At the ML-DFT-r2SCAN level, Mo2Al3B2 (Amm2, No. 38) shows a unscreened plasma energy of free electrons of 3.71 eV.
At the ML-DFT-r2SCAN level, Y2Ni8Ge (Immm) shows a volume of 13.8 Å³ per atom.
According to ML-DFT-r2SCAN, Y4CoAu (C2/c) has an interband ε2 (0.5 eV) of 61.
According to ML-DFT-r2SCAN, Y4RhSi (F-43m, No. 216) has a density of 5.40 g/cm³.
At the ML-r²SCAN and HSE06 level, Lu4MnOS6 (P63mc, No. 186) shows a total infrared intensity of 6648 km/mol.
According to ML-r²SCAN+rVV10, Os(0001) on a LaAlO3(10−14) substrate has a spacing of 2.01 Å.
At the ML-DFT-r2SCAN level, Ti2RhIr (Fm-3m, No. 225) shows a colour CIELAB (L*) of 70.7.
According to ML-DFT-r2SCAN, Y5Hf10Ag2Pd3 (P-1, No. 2) has an interband ε2 (2 eV) of 20.2.
According to ML-r²SCAN+rVV10, Be2SnTe4 (I-4, No. 82) has a predicted least direct gap of 0.81 eV.
According to ML-r²SCAN+rVV10, the trigonal Ta2C(0001)/SiO2(101) [P41212] interface has an interface dipole of -1.44 eV.
At the ML-HSE06+SOC level, In0.625Ga0.375P/Si0.09375Ge0.90625 on In0.75Al0.25As(001) shows a predicted second layer's gap of 0.228 eV.
According to ML-DFT-r2SCAN, BaLaMgNbO6 (P1, No. 1) has a largest shear d of 7.7 pC/N.